Estimates for ideal, clean interfaces

{"formula": "WC(10-11)/Mg2Si(111)", "xc": "ML-r²SCAN+rVV10", "remark": "this method failed a lab check: work of separation", "work of separation [J/m²]": 2.6}
{"formula": "P42/mnm IrO2(100) on Pnma SnSe(100)", "xc": "ML-r²SCAN+rVV10", "remark": "this method failed a lab check: work of separation", "work of separation [J/m²]": 1.6}
{"formula": "Pm-3m HoMg(100) on Pmc21 AlGaN2(010) [wurtzite (10-10)]", "xc": "ML-r²SCAN+rVV10", "remark": "this method failed a lab check: work of separation", "work of separation [J/m²]": 3}
{"formula": "Pb(001) on LaPO4(010) (monazite structure)", "xc": "ML-r²SCAN+rVV10", "remark": "this method failed a lab check: a work of adhesion's change between two substrates", "work of separation [J/m²]": 0.3}
{"formula": "Na(110)/B-terminated ReB2(0001) (rhenium diboride structure)", "xc": "ML-r²SCAN+rVV10", "remark": "this method has passed no lab check, and failed one on pairs that react", "work of separation [J/m²]": 1.5}
{"formula": "TiN(001)/B-terminated ReB2(0001) (rhenium diboride structure)", "xc": "ML-r²SCAN+rVV10", "remark": "this method has passed no lab check, and failed one on pairs that react", "work of separation [J/m²]": 1.9}
{"formula": "SnF4(001)/CdGeAs2(100)", "xc": "ML-r²SCAN+rVV10", "work of separation [J/m²]": 0.5}
{"formula": "IrO2(110)/NbSe3(001)", "xc": "ML-r²SCAN+rVV10", "work of separation [J/m²]": 1.1}
{"formula": "MgSe(100)/KNiF3(100)", "xc": "ML-r²SCAN+rVV10", "work of separation [J/m²]": 0.7}
{"formula": "P3121 IrGe4(0001) on Fm-3m Co2MnSi(111)", "xc": "ML-r²SCAN+rVV10", "work of separation [J/m²]": 3.7}
{"formula": "Pt3Si(110)/CuNbO3(021)", "xc": "ML-r²SCAN+rVV10", "remark": "this method failed a lab check: work of separation", "work of separation [J/m²]": 1.2}
{"formula": "Cu(110)/rhombohedral LaAlO3(11-20)", "xc": "ML-r²SCAN+rVV10", "remark": "this method failed a lab check: work of separation", "work of separation [J/m²]": 1.1}
{"formula": "Pa-3 PdAs2(110) on Pm-3m HoTl(110)", "xc": "ML-r²SCAN+rVV10", "work of separation [J/m²]": 2.3}
{"formula": "CuPd(110)/Ti-terminated Ti3AlC2(0001) (312 MAX structure)", "xc": "ML-r²SCAN+rVV10", "remark": "this method has passed no lab check, and failed one on pairs that react", "work of separation [J/m²]": 4.7}
{"formula": "LaZn5(11-21)/TaSi2(10-11)", "xc": "ML-r²SCAN+rVV10", "work of separation [J/m²]": 2.6}
{"formula": "Im-3m Li(100) on P-3m1 Ti2O(10-10)", "xc": "ML-r²SCAN+rVV10", "work of separation [J/m²]": 1.9}
{"formula": "Pm-3m RuAl(110) on P2/c ScNbO4(110)", "xc": "ML-r²SCAN+rVV10", "remark": "this method failed a lab check: work of separation", "work of separation [J/m²]": 1.3}
{"formula": "Yb(100)/Cr2AlC(0001)", "xc": "ML-r²SCAN+rVV10", "work of separation [J/m²]": 2.4}
{"formula": "NiAl(110)/PdSi(011) (MnP structure)", "xc": "ML-r²SCAN+rVV10", "remark": "this method has passed no lab check, and failed one on pairs that react", "work of separation [J/m²]": 2.5}
{"formula": "Fm-3m Li2Te(110) on Pnma YAlO3(001)", "xc": "ML-r²SCAN+rVV10", "work of separation [J/m²]": 0.8}
{"formula": "I4/mcm Pt3Ge(101) on Pm-3m VIr3(111)", "xc": "ML-r²SCAN+rVV10", "work of separation [J/m²]": 4.4}
{"formula": "Cmcm Fe3Al2Si4(010) on Fm-3m ZrO2(110)", "xc": "ML-r²SCAN+rVV10", "remark": "this method failed a lab check: work of separation", "work of separation [J/m²]": 2.6}
{"formula": "Pnma PdGe(111) on Fm-3m Au(110)", "xc": "ML-r²SCAN+rVV10", "work of separation [J/m²]": 2.3}
{"formula": "ZnGeP2(110)/NaCl(110)", "xc": "ML-r²SCAN+rVV10", "work of separation [J/m²]": 0.6}
{"formula": "FeNi3(110)/Cu(100)", "xc": "ML-r²SCAN+rVV10", "work of separation [J/m²]": 4}
{"formula": "K2PtCl6(111)/ZnWO4(110)", "xc": "ML-r²SCAN+rVV10", "work of separation [J/m²]": 0.5}
{"formula": "Cmc21 Bi2SiO5(100) on Cm AlGa3N4(010) [wurtzite (11-20)]", "xc": "ML-r²SCAN+rVV10", "work of separation [J/m²]": 2.9}
{"formula": "LaRh2(110)/LaTaO4(001)", "xc": "ML-r²SCAN+rVV10", "remark": "this method failed a lab check: work of separation", "work of separation [J/m²]": 1.6}
{"formula": "Mo(100)/PrBr3(11-20)", "xc": "ML-r²SCAN+rVV10", "remark": "this method failed a lab check: work of separation", "work of separation [J/m²]": 0.9}
{"formula": "TiIr3(100)/Sb2AsS2(20-1)", "xc": "ML-r²SCAN+rVV10", "remark": "this method failed a lab check: work of separation", "work of separation [J/m²]": 2.7}
{"formula": "hexagonal NbN(10-11)/Co2FeSi(111)", "xc": "ML-r²SCAN+rVV10", "work of separation [J/m²]": 4.2}
{"formula": "RuO2(110)/MgB2(10-11)", "xc": "ML-r²SCAN+rVV10", "work of separation [J/m²]": 3.1}